Machine-learning estimates, not calculations

* Fm-3m LaTe(100) on Pnma GeS(100): ML-estimated r2SCAN+rVV10 (remark: this method failed a lab check: work of separation) work of separation W_sep 0.9 J m⁻²